# Predictions of a model fitted to DFT for real and hypothetical materials (not simulated directly)

Formula  Functional  Remark  Unrelaxed W_sep [J m⁻²]
film of largely disordered Ca3Ir on amorphous ZrO2  ML-r2SCAN meta-GGA  a learned potential made the glass  3.67
film of crystalline MoScN2 on amorphous ZrO2, interfacial oxygen 2 nm⁻²  ML-r2SCAN meta-GGA  a learned potential made the glass  4.00
film of crystalline Cu3PtN4 on amorphous Al2O3  ML-r2SCAN meta-GGA  a learned potential made the glass  1.28
film of Re3Ta on amorphous HfO2  ML-r2SCAN meta-GGA  a learned potential made the glass  3.16
film of largely disordered ScTa on amorphous ZrO2  ML-r2SCAN meta-GGA  a learned potential made the glass  4.92
film of BeTa on amorphous SiO2  ML-r2SCAN meta-GGA  a learned potential made the glass  2.29
largely disordered Ta3Ni on amorphous HfO2 with 4.5 O/nm² between them  ML-r2SCAN meta-GGA  a learned potential made the glass  3.42
film of AuTi on amorphous Al2O3  ML-r2SCAN meta-GGA  a learned potential made the glass  1.98
film of crystalline Ti3ScN4 on amorphous Al2O3, interfacial oxygen 4.5 nm⁻²  ML-r2SCAN meta-GGA  a learned potential made the glass  4.12
film of largely disordered NiZr on amorphous Al2O3, interfacial oxygen 4.5 nm⁻²  ML-r2SCAN meta-GGA  a learned potential made the glass  3.30
RhZn on amorphous HfO2  ML-r2SCAN meta-GGA  a learned potential made the glass  1.31
Zr3Mo on amorphous HfSiO4  ML-r2SCAN meta-GGA  a learned potential made the glass  2.71